Values estimated by a neural network for possibly hypothetical materials (not first-principles results)

Task: estimate the ML-DFT (r2SCAN) result for monoclinic P2Zn (C2/c, no. 15).
Answer: orientation-averaged linear expansion coefficient α(300 K) 6.8 ppm/K

Task: estimate the ML-DFT (r2SCAN) result for orthorhombic Ba5Ga8MoNb5 (Amm2, no. 38).
Answer: formation energy from the elements -0.25 eV atom⁻¹

Q: What does ML-DFT (r2SCAN) give for monoclinic Al2Sc5 (C2/m, no. 12)?
A: The formation energy from the elements is -0.27 eV atom⁻¹.

Task: estimate the ML-DFT (r2SCAN) result for orthorhombic CoF5Ga (C2221, no. 20) (300 K).
Answer: isotopically pure lattice thermal conductivity 4.9 W/m·K

Task: estimate the ML-RPBE result for a (001) slab of tetragonal CaCu2P2 (I4/mmm, no. 139).
Answer: DFT-RPBE CH3 adsorption energy 0.82 eV

Q: What does ML-r²SCAN+rVV10 with HSE06 band edges give for a Rh(100) contact to GeS monolayer (remark: this method failed a lab check)?
A: The n-SBH is 0.76 eV.

Task: estimate the ML-r²SCAN+rVV10 with HSE06 band edges result for the HfO2(101) (P42/nmc)/InGaSb2(100) (P-4m2) [zincblende (110)] heterojunction.
Answer: valence band discontinuity ΔE_v (positive if higher in HfO2) -4.01 eV

Task: estimate the ML model of a dielectric-dependent hybrid + spin-orbit coupling result for a β-Al1.5In0.5O3/β-Al0.75Ga1.25O3 heterostructure, (010) orientation, at the in-plane lattice constant of β-Al0.5Ga1.5O3 (remark: this method failed a lab check).
Answer: valence band discontinuity ΔE_v (positive if higher in β-Al1.5In0.5O3) -0.25 eV